Crystal, Functional, Remark, ΔE_f [eV/atom]
amorphous B51Al34Si15 oxynitride with 45% N, ML-r²SCAN+rVV10, a learned potential made the glass, -1.96
"amorphous Te-S-Mg-Sb (29 at.% S, 21 at.% Mg and 16 at.% Sb, balance Te)", ML-r²SCAN+rVV10, a learned potential made the glass, -0.49
"amorphous Ge-Te-As (14 at.% Te and 6 at.% As, balance Ge)", ML-r²SCAN+rVV10, a learned potential made the glass, 0.17
"amorphous Ga-Ag-Te (34 at.% Ag and 22 at.% Te, balance Ga)", ML-r²SCAN+rVV10, a learned potential made the glass, 0.03